Machine-learning estimates for real and hypothetical materials (not calculations).

compound & space group & theory & predicted band-gap energy [eV] \\
\hline
In₃RhS₃Se₂ & Pnma & ML-DFT-HSE06 & 1.47 \\
Cs₂PtSe₂ & Cmc2₁ & ML-HSE06+D3 & 2.09 \\
La5Sb4P & P-3m1 & ML-DFT-HSE06 & 0.00 \\
AtCa₂KO₆ & Cmmm & ML-DFT-HSE06 & 2.51 \\